Throughout this document, values are a machine-learned model's estimates of what the named functional would produce, not calculations or measurements. Some random noise has been added.

For a system consisting of Cu(111) deposited over 5.8e14 atoms/cm² of N on N-ended tungsten carbide-type TaN(10-12) (remark: not checked against measurements), the ML-predicted r2SCAN relaxed separation energy per unit area is 1.0 J/m2.
Applied to an extra Ti atom between lattice sites at the plane of contact between Ru (hcp) and Si(110) (remark: an idealized interface), ML-predicted r2SCAN gives the segregation energy as -2.15 eV.
Within ML-predicted HSE06, the binding energy (separated minus paired, all defects neutral) for a single Nb adatom as a nearest neighbour of a single Cu adatom in monolayer MoS2 comes to 2.3 eV.
Result for interstitial Ta with a single Y atom replacing Si as its nearest neighbour in orthorhombic Si2N2O, ML-predicted HSE06 level, neutral-pair binding energy: 5.1 eV.
For zinc-blende CdTe with an extra B atom between lattice sites sitting right next to an interstitial S atom, the ML-predicted HSE06 binding energy (drop in energy from two distant neutral defects to one neutral pair) is 3.3 eV.
